Surrogate-model predictions

| Formula | Functional | Remark | Result |
|---|---|---|---|
| Ir3Ge7(100)/PtGe2(110) junction | ML-estimated r2SCAN+rVV10 | - | work of separation per unit area 1.97 J/m² |
| PtSe2(0001)/hexagonal ZnS(0001)B junction | ML-estimated r2SCAN+rVV10 | this method failed a lab check: work of separation | work of separation per unit area 0.31 J/m² |
| TaO2(100)/Pd20Te7(11-20) junction | ML-estimated r2SCAN+rVV10 | - | work of separation per unit area 0.73 J/m² |
| RuSi(100)/SrCaSi(100) junction | ML-estimated r2SCAN+rVV10 | - | work of separation per unit area 1.89 J/m² |
| Co2Si(100)/HgIn(01-12) junction | ML-estimated r2SCAN+rVV10 | - | work of separation per unit area 2.66 J/m² |
| MnAs(10-10)/Ag(100) junction | ML-estimated r2SCAN+rVV10 | - | work of separation per unit area 1.51 J/m² |
| P63/mmc Er(10-10) on P63mc MoN(10-10) | ML-estimated r2SCAN+rVV10 | - | work of separation per unit area 3.93 J/m² |
| NaLuS2(0001)/In6S7(101) junction | ML-estimated r2SCAN+rVV10 | - | work of separation per unit area 0.64 J/m² |
| P42/mnm MgTa2O6(100) on P42/mnm TiO2(100) | ML-estimated r2SCAN+rVV10 | - | work of separation per unit area 2.69 J/m² |
| Y2C(0001)/FePd(101) junction | ML-estimated r2SCAN+rVV10 | - | work of separation per unit area 3.27 J/m² |
| YP(100)/LaRhO3(001) junction | ML-estimated r2SCAN+rVV10 | this method failed a lab check: work of separation | work of separation per unit area 1.61 J/m² |
| Pt2Ge3(100)/cubic C(110) junction | ML-estimated r2SCAN+rVV10 | this method failed a lab check: work of separation | work of separation per unit area 3.54 J/m² |
| Pt2Ge3(100)/V8N(100) junction | ML-estimated r2SCAN+rVV10 | - | work of separation per unit area 4.06 J/m² |
| CrB(021)/BeO(11-20) junction | ML-estimated r2SCAN+rVV10 | this method failed a lab check: work of separation | work of separation per unit area 1.55 J/m² |
| Sr-terminated SrSnO3(010) with a Hf(0001) overlayer | ML-estimated r2SCAN+rVV10 | this method failed a lab check: a work of adhesion's change between two substrates | interface separation energy 1.65 J/m² |
| IrF3(01-12)/Cr2O3(01-12) junction | ML-estimated r2SCAN+rVV10 | - | work of separation per unit area 1.88 J/m² |
| Pd13Te3(100)/Nb3B4(001) junction | ML-estimated r2SCAN+rVV10 | - | work of separation per unit area 4.97 J/m² |
| Pnnm PtGe2(101) on Pa-3 MgSe2(110) | ML-estimated r2SCAN+rVV10 | this method failed a lab check: work of separation | work of separation per unit area 0.98 J/m² |
| Mn2Au(001)/WC(10-11) junction | ML-estimated r2SCAN+rVV10 | - | work of separation per unit area 4 J/m² |
| P63/mmc Hf(0001) on P4/mmm TiAl(001) | ML-estimated r2SCAN+rVV10 | - | work of separation per unit area 4.34 J/m² |
| ThRh3(100)/Nb(110) junction | ML-estimated r2SCAN+rVV10 | - | work of separation per unit area 5.34 J/m² |
| Sn(110)/HfS2(0001) junction | ML-estimated r2SCAN+rVV10 | this method failed a lab check: work of separation | work of separation per unit area 0.39 J/m² |
| CuAu(001)/IrF3(01-12) junction | ML-estimated r2SCAN+rVV10 | this method failed a lab check: work of separation | work of separation per unit area 2.07 J/m² |
| Pna21 ZnSiN2(010) on I-42m NiSi3P4(100) | ML-estimated r2SCAN+rVV10 | - | work of separation per unit area 1.57 J/m² |
| MoP(10-11)/Pm(0001) junction | ML-estimated r2SCAN+rVV10 | - | work of separation per unit area 3.21 J/m² |
| Cu3Al(021)/NbRu(110) junction | ML-estimated r2SCAN+rVV10 | - | work of separation per unit area 3.92 J/m² |
| Y2C3(100)/InP(100) junction | ML-estimated r2SCAN+rVV10 | this method failed a lab check: work of separation | work of separation per unit area 2.22 J/m² |
| Mo2C(010)/Tc(10-10) junction | ML-estimated r2SCAN+rVV10 | - | work of separation per unit area 4.99 J/m² |
| Ti3AlN(110)/AgAlSe2(101) junction | ML-estimated r2SCAN+rVV10 | this method failed a lab check: work of separation | work of separation per unit area 2.66 J/m² |
| Hf3Al3C5(0001)/AlInP2(100) [zincblende (110)] junction | ML-estimated r2SCAN+rVV10 | this method failed a lab check: work of separation | work of separation per unit area 2.17 J/m² |
| PdGe(011)/MoGe2(100) junction | ML-estimated r2SCAN+rVV10 | - | work of separation per unit area 2.48 J/m² |
| Co2MnGe(110)/GaP(110) junction | ML-estimated r2SCAN+rVV10 | this method failed a lab check: work of separation | work of separation per unit area 2.24 J/m² |